Properties predicted by machine learning for real and hypothetical materials.

We ran ML-DFT (r2SCAN) on Y5AgGa4 [P4/mmm] and found that its plasmonic quality −ε1/ε2 at 633 nm is 0.1. We ran ML-DFT (r2SCAN) on YCoPdSi2 [I-4m2] and found that its highest plasma frequency is 4.4 eV. When a H interstitial defect in Li2SrSiO4 [I-42m] (at the chemical potential limit most favorable to the defect) is calculated with ML-r²SCAN with HSE06 band edges (remark: further charges may be stable), the formation energy with Fermi level at valence band top (charge +1) is -1.7 eV. We ran ML-r²SCAN shifted to the HSE06 gap with spin–orbit coupling on BaSe3 [P21212] and found that its estimated onset above band gap is 0.12 eV. We ran ML-DFT (r2SCAN) on RhPt4Ga [Pmmm] and found that its interband ε2 (0.5 eV) is 129. When La3CdCrS7 [P1] is calculated with ML-DFT (r2SCAN), the vibrational free energy (200 K) is 11 meV/atom. When Li3CrSn2O9 [P-62m] is calculated with ML-r²SCAN+U, the vibrational free energy (100 K) is 67 meV/atom. When MgTaVIr2 [I-4m2] is calculated with ML-DFT (r2SCAN), the states at Fermi level is 0.54 per eV per atom.